Surrogate-model predictions

ML-predicted HSE06 gives Ge on B's site next to Nb on B's site in BN [F-43m] a binding energy in the neutral charge state of 1.56 eV. estimated HSE06 gives one Ti atom in place of a host C atom in the first coordination shell of Y substituting for C in 3C-SiC a binding energy (positive if they attract) (Ti_C(+1) + Y_C(+2) → Ti_C–Y_C(+3)) of 0.71 eV.